Machine-learning estimates for possibly hypothetical materials (not simulated directly).

When YPrO$_3$ (C2/c, #15) is calculated with ML-r2SCAN + SOC, the valence spin splitting is 0.00 meV.
When Tl$_5$S$_2$At (P3m1, #156) is calculated with ML-r2SCAN + SOC, the valence spin splitting is 13.49 meV.
When Cs$_3$ZrTe$_3$ (C2/c, #15) is calculated with ML-r2SCAN + SOC, the valence spin splitting is 0.00 meV.
When C$_3$H$_{12}$F$_3$N (P1, #1) is calculated with ML-r2SCAN + SOC, the valence spin splitting is 0.88 meV.
We ran ML-r2SCAN + SOC on TmZrF$_7$ (P2$_1$, #4) and found that its valence spin splitting is 0.87 meV.
We ran ML-r2SCAN + SOC on K5NaLa3Se4F7 (P1) and found that its valence spin splitting is 0.52 meV.
We ran ML-r2SCAN + SOC on NaEuPO$_4$ (Cmcm, #63) and found that its valence spin splitting is 0.00 meV.
We ran ML-r2SCAN + SOC on KHTiO$_3$ (P2$_1$/c, #14) and found that its valence spin splitting is 0.00 meV.
We ran ML-r2SCAN + SOC on K$_4$MgBr$_6$ (R$\bar{3}$c, #167) and found that its valence spin splitting is 0.00 meV.
We ran ML-r2SCAN + SOC on RbSrBiBr$_6$ (P$\bar{3}$1c, #163) and found that its valence spin splitting is 0.00 meV.
We ran ML-r2SCAN + SOC on Sr$_2$MgMoO$_6$ (C2/m, #12) and found that its valence spin splitting is 0.00 meV.
When H$_{10}$Pd$_2$Rh$_2$S$_9$O$_4$ (P$\bar{1}$, #2) is calculated with ML-r2SCAN + SOC, the valence spin splitting is 0.00 meV.
We ran ML-r2SCAN + SOC on In$_5$P$_8$S$_5$ (C2, #5) and found that its valence spin splitting is 1.23 meV.
When Fr$_3$Hf$_6$PaSe$_7$S$_9$ (Cmmm, #65) is calculated with ML-r2SCAN + SOC, the valence spin splitting is 0.00 meV.
When Sr$_5$OSe$_4$ (I4, #79) is calculated with ML-r2SCAN + SOC, the valence spin splitting is 0.00 meV.
We ran ML-r2SCAN + SOC on KFr$_2$Zn$_2$F$_7$ (I4/mmm, #139) and found that its valence spin splitting is 0.00 meV.